Source of all values: a machine-learned model estimating the named method's output, not calculations or measurements. Some random noise has been added.

Checked the estimated HSE06 total vacancy-dopant binding energy for a dopant-vacancy complex of composition N2Ga2V in diamond cubic Si (Fd-3m) (remark: all defects neutral) and got about 7.7 eV.
Using estimated HSE06, we find that the neutral-interstitial binding energy for one vanadium atom in an interstitial position trapped by a complex of one vacancy and four Al on adjoining lattice sites in diamond-cubic Ge (Fd-3m, no. 227) is 2.1 eV.
For reference, the estimated HSE06 attachment energy (one extra neutral interstitial joining a neutral cluster, positive if bound) for the defect in diamond cubic Si (Fd-3m) made by adding an extra molybdenum atom between lattice sites to a monovacancy with one P substituted in its first shell is 3.64 eV.
Note that the estimated HSE06 E_bind for neutral pair from neutral constituents (positive = bound) for Ptᵢ-Ga_Si in zinc blende SiGe (an ordered alloy) is 1.2 eV.
The estimated HSE06 value of the attachment energy (one extra neutral interstitial joining a neutral cluster, positive if bound) for the complex formed when niobium at an interstitial site joins a vacancy with one B on neighbouring lattice sites in Si is 3.9 eV.
At the estimated HSE06 level, the total neutral-cluster binding energy for a vacancy whose nearest neighbours include one N and three Sb in Ge is 5.9 eV.
